Task: estimate the ML-r2SCAN meta-GGA result for AlKH4 [#62] (remark: without LO-TO splitting).
Answer: highest phonon wavenumber at q = 0 (without LO–TO splitting) 1881 cm^-1

Task: estimate the ML-DD-RSH-CAM result for a Li substitutional on Ca (LiCa) in CaB4O7 [#31] (remark: further charges may be stable).
Answer: E(+/0) - E_VBM 1.3 eV

Task: estimate the ML-r2SCAN+U and HSE06 result for Sn2VO10Se2 [#14].
Answer: low-frequency dielectric constant 9

Task: estimate the ML-r2SCAN meta-GGA result for Zn3MnS2 [#66].
Answer: modulus of elasticity in shear 27 GPa